# Approximate values from a learned model for known or invented materials (not first-principles results)

At the ML-r2SCAN level, Hf₂Ti₃Sn (P4mm) shows an ω_p of 2.51 eV.
At the ML-r2SCAN+rVV10 level, Nb6TeSe9 (R3m) shows a bulk elastic modulus of 57 GPa.
According to ML-r2SCAN, amorphous Si85Mg15 oxynitride with 29% N (remark: a learned potential made the glass) has an estimated band gap including tail states of 3.64 eV.
According to ML-r2SCAN, potassium in nickel at 600 K has a Gibbs energy of GB segregation of -2.01 eV.
At the ML-r2SCAN level, a (213)-oriented surface of ZnAl₂GeAs₄ (I4̄2m) shows an ionisation energy of 5.30 eV.
According to ML-r2SCAN+rVV10 with HSE06 band edges, R-3c LaAlO3(11-20) on R-3 MnTiO3(01-12) has a valence band offset (LaAlO₃ relative to MnTiO₃) of -1.61 eV.
According to ML-r2SCAN, CsSb(PO₄)₂ (P3̄) has a static dielectric constant κ of 6.41.
According to ML-r2SCAN, Ca6Sb8Pd5W2 (R3m) has a rigidity modulus of 30.0 GPa.
At the ML-r2SCAN level, amorphous La55Si45 oxide (remark: a learned potential made the glass) shows a formation energy of -3.41 eV/atom.
According to an ML model of a learned potential, non-crystalline Al₀.₅₂Si₀.₃₆Sr₀.₁₂OxNy (N/(N+O) = 0.37) has a density of 3.11 g/cm3.
At the ML-r2SCAN level, neutral v_Hf in HfIn₃Ga₁₃ (P6₃/mmc) (hafnium-rich environment) shows an E_f of 1.85 eV.
According to ML-r2SCAN, a (010)-oriented surface of Ca₄SbBr₅ (Cmmm) has an ionisation energy of 4.36 eV.
At the ML-r2SCAN level, the (100) surface of SrAg2SiSe4 (Ama2) shows an ionisation energy of 4.78 eV.
At the ML-HSE06 level, Se_Zn in CdZnSe₂ (P3m1) (remark: further charges may be stable) shows a (+/0) charge transition level above the VBM of 0.41 eV.
At the ML-r2SCAN level, Lu₅Al₃Cu₄Si₃ (I4̄2m) shows an ω_p of 2.52 eV.
According to ML-r2SCAN+rVV10, amorphous Co78Nb10Al7Si5 oxide (remark: a learned potential made the glass) has a density of 5.08 g/cm3.